Surrogate-model predictions

According to estimated r2SCAN+rVV10, Nb<sub>3</sub>S<sub>4</sub>(10-10) deposited on PtSe<sub>2</sub>(0001) has an interface separation energy of 1.16 J m-2. According to estimated r2SCAN+rVV10, Ti<sub>2</sub>Se(010) deposited on InVO<sub>4</sub>(010) (remark: this method failed a lab check: work of separation) has an interface separation energy of 3.17 J m-2. At the estimated r2SCAN+rVV10 level, BeTe(110) deposited on CaP(10-10) shows an interface separation energy of 0.9 J m-2. At the estimated r2SCAN+rVV10 level, ScPO<sub>4</sub>(100) covered by Ce(001) (remark: this method failed a lab check: a work of adhesion's change between two substrates) shows a work of interfacial separation per unit area of 1.17 J m-2. According to estimated r2SCAN+rVV10, ZnPdF<sub>6</sub>(0001) deposited on RbHoSe<sub>2</sub>(10-14) has an interface separation energy of 1.38 J m-2. At the estimated r2SCAN+rVV10 level, Nb<sub>3</sub>Pt(110) deposited on AlB<sub>2</sub>(10-11) shows an interface separation energy of 4.29 J m-2. At the estimated r2SCAN+rVV10 level, PtAl(111) deposited on SrBr<sub>2</sub>(100) (remark: this method failed a lab check: work of separation) shows an interface separation energy of 0.83 J m-2. According to estimated r2SCAN+rVV10, TbAs(100) deposited on CoPt(101) has an interface separation energy of 2.4 J m-2. At the estimated r2SCAN+rVV10 level, Ca<sub>2</sub>Ta<sub>2</sub>O<sub>7</sub>(100) deposited on Sr<sub>3</sub>GeO(010) shows an interface separation energy of 2.51 J m-2. At the estimated r2SCAN+rVV10 level, LaSb(100) deposited on ThSe(100) shows an interface separation energy of 0.77 J m-2. At the estimated r2SCAN+rVV10 level, InGaN<sub>2</sub>(010) [wurtzite (10-10)] deposited on CuSbS<sub>2</sub>(100) shows an interface separation energy of 1.15 J m-2. According to estimated r2SCAN+rVV10, Pm-3n W(110) on Pnma BaI2(100) (remark: this method failed a lab check: work of separation) has an interface separation energy of 0.88 J m-2.